# Values estimated by a neural network

Formula; Functional; Interfacial dipole energy [eV]
cubic BaZrO3(100) covered by SiO2(100) [I-42d], lattice match 3; ML-r2SCAN+rVV10; 3.37
Fd-3m Ge(110) on P4/mbm KAlF4(001); ML-r2SCAN+rVV10; 0.43
P21/c Ag2SiS3(001) on I4/mmm CaO2(001); ML-r2SCAN+rVV10; 0.61
P-421m BaSe3(001) on Fd-3m C(110), fit 2; ML-r2SCAN+rVV10; -0.01
cubic RbI(100) covered by hexagonal CuAlO2(10-10); ML-r2SCAN+rVV10; 0.55
half-Heusler ZrCoBi(110) covered by orthorhombic CaH2(011); ML-r2SCAN+rVV10; -0.95
orthorhombic ScAlO3(100) covered by cubic PbS(110), lattice match 2; ML-r2SCAN+rVV10; -0.33
stannite Cu2CdGeTe4(110) covered by cubic GaP(100); ML-r2SCAN+rVV10; 0.27
R-3 BaSnF6(11-20) on C2221 BaNb2O6(021), fit 2; ML-r2SCAN+rVV10; 0.33
rhombohedral CuGaO2(01-12) covered by hexagonal Zr3Al3C5(0001); ML-r2SCAN+rVV10; -1.01
cubic CdS(110) covered by hexagonal Ta2AlC(0001); ML-r2SCAN+rVV10; 0.75
rhombohedral BaGeF6(01-12) covered by cubic CuCl(110); ML-r2SCAN+rVV10; 0.35
P-1 Nb2Se9(001) on F-43m AlAs(110), fit 2; ML-r2SCAN+rVV10; -0.02
triclinic In4Sn3O12(01-1) covered by cubic PdCu3(100); ML-r2SCAN+rVV10; -0.42
cubic CsF(110) covered by cubic Pd3Sn(111), lattice match 4; ML-r2SCAN+rVV10; 2.10
tetragonal AgGaS2(101) covered by tetragonal NdOBr(001); ML-r2SCAN+rVV10; -0.17
tetragonal Zr3GeO8(101) covered by orthorhombic NiSi(111); ML-r2SCAN+rVV10; 1.38
spinel Mg2GeO4(111) covered by TiSi2(111) [Fddd]; ML-r2SCAN+rVV10; 0.39
I4/mmm ZrH2(101) on 4H SiC(11-20); ML-r2SCAN+rVV10; -1.09
TiO2(101) [I41/amd] covered by cubic V3Sn(100); ML-r2SCAN+rVV10; -1.35
hexagonal AlN(10-10) covered by cubic SrCl2(110); ML-r2SCAN+rVV10; -1.12
monoclinic HfS3(001) covered by tetragonal TaO2(100); ML-r2SCAN+rVV10; -0.10
tetragonal WO3(001) covered by A15 Nb3Te(100); ML-r2SCAN+rVV10; -2.28
Fm-3m ZrO2(110) on P-3m1 CaZn2As2(0001); ML-r2SCAN+rVV10; -1.47
orthorhombic Sr3Sn2O7(100) covered by trigonal La2O2S(0001); ML-r2SCAN+rVV10; 1.14
columbite MgNb2O6(110) covered by trigonal MgCl2(0001); ML-r2SCAN+rVV10; -0.19
orthorhombic Sb2Se3(100) covered by cubic Fe(100); ML-r2SCAN+rVV10; -0.85
orthorhombic MgGeN2(100) covered by 4H-CdBr2(0001); ML-r2SCAN+rVV10; -0.17
trigonal SiO2(10-10) covered by wurtzite-stannite Cu2MgSiSe4(010); ML-r2SCAN+rVV10; -1.52
cubic ZnAl2O4(110) covered by cubic KZnF3(110), lattice match 2; ML-r2SCAN+rVV10; -0.54
cubic PbSe(100) covered by cubic Fe(110); ML-r2SCAN+rVV10; 0.94
Fd-3m Si(111) on P63/mmc SrCuAs(0001); ML-r2SCAN+rVV10; 2.93